compound  symmetry  system  functional  remark  result
La2O3 (0001)–Ni (001) interface  -  -  ML-r2SCAN+rVV10 with HSE06 band edges  -  electron injection barrier 1.9 eV
amorphous Si76Ni20Sr4 oxide  -  -  ML-r2SCAN+rVV10  a learned potential made the glass  mass density 2.7 g/cm^3
monoclinic NbCl2·6H2O  C2/m, monoclinic  -  ML-r2SCAN+U+rVV10  -  predicted band gap 1.5 eV
In0.5Ga0.5As/In0.375Al0.375Ga0.25As on In0.5Al0.5As(001)  -  -  ML-HSE06 + spin-orbit coupling  this method failed a lab check  VBO (In0.5Ga0.5As relative to In0.375Al0.375Ga0.25As) 0.2 eV
hexagonal MnCoSi  P-62m, hexagonal  pair of Mn_Si and Si_Mn antisite defects, charge: 0  ML-DFT-r2SCAN  -  antisite pair formation energy (nearby sites) 1.7 eV
Ga2SbAs  P-4m2  (112) surface  an ML model of the study of adsorption in HSE06+D4 (starting from r2SCAN's structures)  -  ΔE_ads(OH) at the HSE06-D4 level 0.2 eV
BeSiN2  Pmc21  interstitial H  an ML model of the study of a defect (r2SCAN, against HSE06's band edges)  further charges may be stable  defect formation energy (DFE) with EF at the center of the band gap, under defect-favoring growth conditions 2.8 eV
crystalline Mo3Be on top of a-ZrO2  -  -  ML-DFT-r2SCAN  a learned potential made the glass  ideal work of separation with unrelaxed surfaces 2.7 J/m2
P-3m1 MgBr2(0001) on P63mc CdSe(10-10)  -  -  ML-r2SCAN+rVV10 with HSE06 band edges  -  VBO (MgBr2 relative to CdSe) -1.9 eV
tetragonal Zr2ScCu9AgAu5  I4/mcm, tetragonal  -  ML-DFT-r2SCAN  -  resistivity ρ at 300 K 26 μΩ-cm
triclinic Zr11Ir3N4  P-1, triclinic  (-311) surface  ML-DFT-r2SCAN  -  r²SCAN adsorption energy of OOH 1.2 eV
tetragonal CdP2  P4_32_12, tetragonal  P-site C  ML-r2SCAN with HSE06 band edges  further charges may be stable  charge-state transition level (−1/0) referenced to the VBM 0.6 eV